Estimates for ideal, clean interfaces

{"formula": "Fd-3m YRh2(110) on I41/amd Sn(101)", "xc": "estimated r2SCAN+rVV10", "work of separation (WoS) [J m-2]": 3.1}
{"formula": "I4/mcm Mo5Si3(100) on I4/mcm Nb5Si3(100)", "xc": "estimated r2SCAN+rVV10", "work of separation (WoS) [J m-2]": 6}
{"formula": "I-42m Cu2CdSnTe4(001) on Fd-3m ZnFe2O4(100)", "xc": "estimated r2SCAN+rVV10", "work of separation (WoS) [J m-2]": 1}
{"formula": "HfMo2(100) covered by Hf5Si3(10-10)", "xc": "estimated r2SCAN+rVV10", "work of separation (WoS) [J m-2]": 4.4}
{"formula": "CaI2(0001) covered by CaF2(110)", "xc": "estimated r2SCAN+rVV10", "work of separation (WoS) [J m-2]": 0.2}
{"formula": "Pd2B(010) covered by W5Si3(100)", "xc": "estimated r2SCAN+rVV10", "work of separation (WoS) [J m-2]": 3.5}
{"formula": "β-Co(100) covered by ZrIr3(100)", "xc": "estimated r2SCAN+rVV10", "work of separation (WoS) [J m-2]": 4.9}
{"formula": "Co2MnAl(100) covered by MnAl(001)", "xc": "estimated r2SCAN+rVV10", "work of separation (WoS) [J m-2]": 5.4}
{"formula": "RbSmO2(0001) covered by PtSn(10-10)", "xc": "estimated r2SCAN+rVV10", "remark": "this method failed a lab check: work of separation", "work of separation (WoS) [J m-2]": 0.5}
{"formula": "VB(101) (CrB structure) with an Au(001) overlayer", "xc": "estimated r2SCAN+rVV10", "remark": "this method has passed no lab check, and failed one on pairs that react", "interfacial cleavage energy [J m-2]": 2.9}
{"formula": "NbIr3(110) covered by CuS2(110)", "xc": "estimated r2SCAN+rVV10", "work of separation (WoS) [J m-2]": 4.1}
{"formula": "PaAs(100) covered by LaZn(110)", "xc": "estimated r2SCAN+rVV10", "work of separation (WoS) [J m-2]": 1.7}
{"formula": "MnPt(001) covered by Ni3P(110)", "xc": "estimated r2SCAN+rVV10", "work of separation (WoS) [J m-2]": 3.4}
{"formula": "P63/mmc TaS2(0001) on R-3m Pt2Te3(0001)", "xc": "estimated r2SCAN+rVV10", "work of separation (WoS) [J m-2]": 0.4}